{"compound": "Zr2Ga on diamond(001)", "method": "ML-r²SCAN", "areal energy density of the interface [J/m²]": 2.99}
{"compound": "Sc2Pt on SiGe(001)", "method": "ML-r²SCAN", "areal energy density of the interface [J/m²]": -0.08}
{"compound": "TaRh3/AlGaSb2(001) interface", "method": "ML-r²SCAN", "areal energy density of the interface [J/m²]": 0.38}
{"compound": "strontium monosilicide/boron phosphide (110) interface", "method": "ML-r²SCAN", "areal energy density of the interface [J/m²]": 0.70}
{"compound": "HfIr3/4H-SiC(0001) interface", "method": "ML-r²SCAN", "areal energy density of the interface [J/m²]": 1.32}
{"compound": "titanium carbide/β-Ga2O3(-201) interface", "method": "ML-r²SCAN", "areal energy density of the interface [J/m²]": -2.11}
{"compound": "pentatitanium trisilicide/O-terminated diamond(110) interface", "method": "ML-r²SCAN", "areal energy density of the interface [J/m²]": -3.71}
{"compound": "YNi3/boron arsenide (110) interface", "method": "ML-r²SCAN", "areal energy density of the interface [J/m²]": 0.13}
{"compound": "ZrZn2/gallium arsenide (001) interface", "method": "ML-r²SCAN", "areal energy density of the interface [J/m²]": 0.12}
{"compound": "ZrW2/beryllium telluride (110) interface", "method": "ML-r²SCAN", "areal energy density of the interface [J/m²]": 0.79}
{"compound": "AuGa on InAs(001)", "method": "ML-r²SCAN", "areal energy density of the interface [J/m²]": 0.58}
{"compound": "OsO2 on CdS(000-1)", "method": "ML-r²SCAN", "areal energy density of the interface [J/m²]": -0.04}
{"compound": "PtGa2/silicon(001) interface, with Ge segregation", "method": "ML-r²SCAN", "areal energy density of the interface [J/m²]": 0.80}
{"compound": "VPt2/indium arsenide (110) interface", "method": "ML-r²SCAN", "areal energy density of the interface [J/m²]": 0.88}
{"compound": "MnNi3/germanium(001) interface", "method": "ML-r²SCAN", "areal energy density of the interface [J/m²]": 1.29}
{"compound": "VIr/zinc oxide (10-10) interface", "method": "ML-r²SCAN", "areal energy density of the interface [J/m²]": 1.09}